Estimates, from a fitted model

# ML-estimated direct bandgap [eV]; ML-estimated Young's modulus E [GPa]; ML-estimated bulk modulus [GPa]
Ca0.6Sr0.4TiO3 = 3.93, 255, 172
K3MgZn8P7 = 1.60, 77, 49.5
PBrO = 4.24, 19.3, 11.0
Ga0.24In0.76P = 1.81, 95, 72
GeS0.08Se0.92 = 1.23, 47.1, 36.1
rhombohedral YLiSe2 (#166) = 3.56, 65, 42.1
SrRuOsO6 = 0.64, 102, 93
Ag2WS4 = 2.27, 23.7, 16.6
KB1.134Te4.536 = 1.51, 22.6, 17.1
Ni(GeF)3 = 2.66, 69, 56
Tl2B2SO3 = 2.99, 37.7, 32.1
orthorhombic ZnLaCuSe3 (#62) = 1.87, 71, 53
Ge0.97In0.03 = 0.73, 97, 68
Ta0.5Hf0.5N0.4O1.6 = 3.03, 267, 222
CdAgBi2I9 = 1.98, 19.7, 16.0
Zn3SbN = 0.76, 87, 84
monoclinic CeAg0.97Cu0.03Se2 (#14) = 1.47, 63, 59
SrFeAgSe3 = 0.92, 47.7, 41.7
Li2La2Sb2Se0.45S8.55 = 2.36, 49.6, 41.9
GeTe0.41Se0.59 = 0.68, 41.3, 39.6
Cr3Ag5S7 = 1.26, 65, 70
Eu0.5Ba0.5Cd2As2 = 0.82, 71, 49.2
K2RuN2 = 1.02, 49.5, 38.7
NiGa2Se4 = 1.17, 54, 39.1
CsNbGeS5 = 2.09, 37.5, 23.6
Al4SiGe4 = 1.12, 103, 73
InB2N3 = 3.99, 302, 201
TiSn9Se6S5 = 1.03, 41.5, 32.8
Ba2.76In0.24Ru2O9 = 0.71, 80, 79
FeSi3As3 = 0.95, 170, 93
trigonal Mn2Ga2Se5 (#164) = 1.26, 52, 41.8
Mg3In2Te6 = 1.77, 32.3, 27.3